Read every value below as a machine-learned estimate of what the stated method would give, not as a calculation or measurement. Some random noise has been added.

The entry for the Ru_i defect at an interface site in the a-Nb0.9Ti0.1O2.45/SiGe(001) stack (remark: an idealized interface; a learned potential made the glass) records the ML-DFT-r2SCAN dopant segregation energy as about 0.7 eV.
What does ML-DFT-r2SCAN give for the dopant segregation energy of Hf4CuSi4 on SiGe(110) with the Zr_i defect at the interface (remark: an idealized interface)? -3.7 eV.
Method: ML-DFT-r2SCAN; property: interface segregation energy; structure: B at a site normally held by Si at the interface of NbGe2 on Si(111) (remark: an idealized interface); value: -1.1 eV.
The entry for the Ti/Si(001) heterointerface hosting one N atom in an interstitial position (remark: an idealized interface) records the ML-DFT-r2SCAN segregation energy (final minus initial energy as the dopant leaves the semiconductor interior for the best interface site) as about -2.6 eV.
If you need the minimum segregation energy (interface minus semiconductor interior, at the most favourable site) for a single Se atom replacing Ge where CaGe (CrB type) meets Ge(001) (remark: an idealized interface), ML-DFT-r2SCAN gives -2.5 eV.
At the ML-DFT-r2SCAN level, the segregation energy (negative when the best interface site is more stable than a site inside the semiconductor) for one Ag atom in an interstitial position at the interface between YPb3 and Ge(001) (remark: an idealized interface) is -1.9 eV.
What does ML-DFT-r2SCAN give for the dopant segregation energy (positive if the dopant prefers the semiconductor interior to every interface site) of a substitutional In atom at the boundary between Si(110) and a film of V (bcc) (remark: an idealized interface)? -1.7 eV.
The ML-DFT-r2SCAN data give the dopant segregation energy for one As atom in place of a host Si atom at the plane of contact between Ca (fcc) and Si(110) (remark: an idealized interface) as -1.4 eV.
The segregation energy (final minus initial energy as the dopant leaves the semiconductor interior for the best interface site) for one Ge atom in place of a host Si atom at the ErBi (relaxed from COD 1539423)/Si(111) interface (remark: an idealized interface), according to ML-DFT-r2SCAN, is 0.2 eV.
Evaluating the interface segregation energy for one P atom in place of a host Ge atom at the buried interface of a-Zr0.8Sc0.2O1.9-covered Ge(001) (remark: an idealized interface; a learned potential made the glass) with ML-DFT-r2SCAN gives -0.7 eV.
Based on ML-DFT-r2SCAN, the segregation energy per dopant atom for the PtSn/Si(111) interface with an interstitial vanadium atom (remark: an idealized interface) is estimated at -1.61 eV.
The ML-DFT-r2SCAN number for the interface segregation energy (lowest-energy interface site minus semiconductor bulk site) of Ru at an interstitial site at the interface of Si(110) with an overlayer of SrGe (remark: an idealized interface) is -2.59 eV.
The segregation energy (energy change on moving the dopant from inside the semiconductor to its most stable interface site) for the Ta_i defect at the boundary between Si(111) and a film of YGe (CrB type) (remark: an idealized interface), according to ML-DFT-r2SCAN, is about -1.1 eV.
